bilayer NaI(H2S)2
functional: ML-r2SCAN+rVV10
remark: this method failed a lab check
work of separation W_sep: 0.233 J m⁻²

SrBi2O4 homobilayer
functional: ML-r2SCAN+rVV10
remark: this method failed a lab check
work of separation W_sep: 0.353 J m⁻²

InTeI homobilayer
functional: ML-r2SCAN+rVV10
remark: this method failed a lab check
work of separation W_sep: 0.197 J m⁻²

Cr2Te3 homobilayer
functional: ML-r2SCAN+rVV10
remark: this method failed a lab check
work of separation W_sep: 0.368 J m⁻²

bilayer RbCSeO3F3
functional: ML-r2SCAN+rVV10
remark: this method failed a lab check
work of separation W_sep: 0.165 J m⁻²

bilayer AlOBr
functional: ML-r2SCAN+rVV10
remark: this method failed a lab check
work of separation W_sep: 0.224 J m⁻²

TaSe3 homobilayer
functional: ML-r2SCAN+rVV10
remark: this method failed a lab check
work of separation W_sep: 0.381 J m⁻²

LaBr3 homobilayer
functional: ML-r2SCAN+rVV10
remark: this method failed a lab check
work of separation W_sep: 0.286 J m⁻²

RhTeCl homobilayer
functional: ML-r2SCAN+rVV10
remark: this method failed a lab check
work of separation W_sep: 0.290 J m⁻²

TiSe5 homobilayer
functional: ML-r2SCAN+rVV10
remark: this method failed a lab check
work of separation W_sep: 0.288 J m⁻²

CuTe2I homobilayer
functional: ML-r2SCAN+rVV10
remark: this method failed a lab check
work of separation W_sep: 0.301 J m⁻²

MoO2 homobilayer
functional: ML-r2SCAN+rVV10
remark: this method failed a lab check
work of separation W_sep: 0.452 J m⁻²

bilayer Ca2CuO2I2
functional: ML-r2SCAN+rVV10
remark: this method failed a lab check
work of separation W_sep: 0.254 J m⁻²

TaMn2Cl3 homobilayer
functional: ML-r2SCAN+rVV10
remark: this method failed a lab check
work of separation W_sep: 0.257 J m⁻²

NbMoS4 homobilayer
functional: ML-r2SCAN+rVV10
remark: this method failed a lab check
work of separation W_sep: 0.379 J m⁻²

Zr5Bi2Se4 homobilayer
functional: ML-r2SCAN+rVV10
remark: this method failed a lab check
work of separation W_sep: 0.406 J m⁻²

SnBi2S4 homobilayer
functional: ML-r2SCAN+rVV10
remark: this method failed a lab check
work of separation W_sep: 0.280 J m⁻²

NbTeO4(OH) homobilayer
functional: ML-r2SCAN+rVV10
remark: this method failed a lab check
work of separation W_sep: 0.477 J m⁻²

IrNiTe4 homobilayer
functional: ML-r2SCAN+rVV10
remark: this method failed a lab check
work of separation W_sep: 0.747 J m⁻²

FeOCl homobilayer
functional: ML-r2SCAN+rVV10
remark: this method failed a lab check
work of separation W_sep: 0.222 J m⁻²

NbSe2I2 homobilayer
functional: ML-r2SCAN+rVV10
remark: this method failed a lab check
work of separation W_sep: 0.232 J m⁻²

bilayer FeI2
functional: ML-r2SCAN+rVV10
remark: this method failed a lab check
work of separation W_sep: 0.216 J m⁻²

Ta2Se3 homobilayer
functional: ML-r2SCAN+rVV10
remark: this method failed a lab check
work of separation W_sep: 0.356 J m⁻²

GaGeS homobilayer
functional: ML-r2SCAN+rVV10
remark: this method failed a lab check
work of separation W_sep: 0.253 J m⁻²